Surrogate-model predictions

crystal & symmetry & system & theory & result \\
\hline
4H-SiC & - & titanium-zirconium pair (Ti_Si–Zr_C) & estimated HSE & Eb ((Ti_Si-Zr_C)³⁺ formed from Ti_Si⁰ + Zr_C³⁺, positive if bound) 0.96 eV \\
monoclinic HfO₂ & P2₁/c, no. 14 & rhenium-scandium pair (Re_Hf–Sc_Hf) & ML-predicted HSE & Eb ((Re_Hf-Sc_Hf)⁻ formed from Re_Hf⁰ + Sc_Hf⁻, positive if bound) 0.05 eV \\